Machine-learning estimates, not calculations

When Fd-3m LaNi2(110) on R-3c Ga2O3(01-12) is calculated with ML-estimated r2SCAN+rVV10 (remark: this method failed a lab check: work of separation), the W_sep is 2.5 J/m2.
When As(0001)/RhSi(111) is calculated with ML-estimated r2SCAN+rVV10, the W_sep is 2.1 J/m2.
When TaSe3(001)/W2C(010) is calculated with ML-estimated r2SCAN+rVV10, the W_sep is 2.2 J/m2.
We ran ML-estimated r2SCAN+rVV10 on WS2(0001)/KBr(100) and found that its W_sep is 0.2 J/m2.
We ran ML-estimated r2SCAN+rVV10 on Ca2Pt3O8(0001)/HfS2(0001) and found that its W_sep is 0.5 J/m2.
When Fm-3m LiCl(100) on Fm-3m KF(100) is calculated with ML-estimated r2SCAN+rVV10, the W_sep is 0.3 J/m2.
When Pmmn Cu3Sn(001) on Cmcm Al2TiO5(011) is calculated with ML-estimated r2SCAN+rVV10 (remark: this method failed a lab check: work of separation), the W_sep is 0.4 J/m2.
We ran ML-estimated r2SCAN+rVV10 on PtGe(001)/AlB2-type YSi2(10-10) and found that its W_sep is 2 J/m2.
When Nb2C(201)/Ar(110) is calculated with ML-estimated r2SCAN+rVV10 (remark: this method failed a lab check: work of separation), the W_sep is 0.2 J/m2.
When I-42d CdSiAs2(101) on Pm-3m CsBr(100) is calculated with ML-estimated r2SCAN+rVV10, the W_sep is 0.4 J/m2.
We ran ML-estimated r2SCAN+rVV10 on MgGeP2(110)/cubic GaN(110) and found that its W_sep is 1.4 J/m2.
We ran ML-estimated r2SCAN+rVV10 on Fm-3m Th(111) on Fm-3m PbSe(100) (remark: this method failed a lab check: work of separation) and found that its W_sep is 1.9 J/m2.
When RhTe(10-10)/Rb2PtCl6(110) is calculated with ML-estimated r2SCAN+rVV10 (remark: this method failed a lab check: work of separation), the W_sep is 0.2 J/m2.
When Fm-3m InTe(100) on I4/mmm In(101) is calculated with ML-estimated r2SCAN+rVV10, the W_sep is 0.7 J/m2.
We ran ML-estimated r2SCAN+rVV10 on P63/mmc Ta4AlC3(0001) on I-42d AgAlS2(103) (remark: this method failed a lab check: work of separation) and found that its W_sep is 2.5 J/m2.
When YB6(110)/Sr2Nb5O9(001) is calculated with ML-estimated r2SCAN+rVV10, the W_sep is 1.7 J/m2.